Output of a DFT surrogate for real and hypothetical materials (not simulated directly):

CaGa₂SiAs₄ in I4̄2m, No. 121, Ga on the Ca site; ML-hybrid DFT (HSE06) (remark: further charges may be stable); (+/0) defect level above the top of the valence band 0.59 eV
Pm-3m Sr3BiN(110) on Fd-3m Ca2Ta2O7(100); ML-r²SCAN+rVV10 with HSE06 band edges; barrier height for holes going from Sr₃BiN to Ca₂Ta₂O₇ 2.59 eV
Ni₂Ga₂O₅ in Fm3̄m, No. 225; ML-r²SCAN+U and HSE06; ion-clamped dielectric constant 4.08
K5BiSe4O16 in C2/c, N on O's site; ML-r²SCAN with HSE06 band edges (remark: further charges may be stable); (0/−) defect level above the top of the valence band 2.38 eV
NaTbTe₂ in R3̄m, No. 166; ML-r²SCAN+rVV10; effective mass of holes 0.55 m0
Zr2SnBi3 in P-4m2, (001) surface; an ML model of the study of adsorption in HSE06 (starting from r²SCAN's structures); E_ads(H) from HSE06 -0.15 eV
Ca₄MgGeSi₂ in I4/mcm, No. 140, (411) facet; ML-DFT (PBEsol); specific surface energy 0.90 J/m^2
germanium disulfide (GeS₂) in Fd3̄m, No. 227, (111) facet, from the bulk band edges; ML-hybrid DFT (HSE06); VBM depth below vacuum 6.55 eV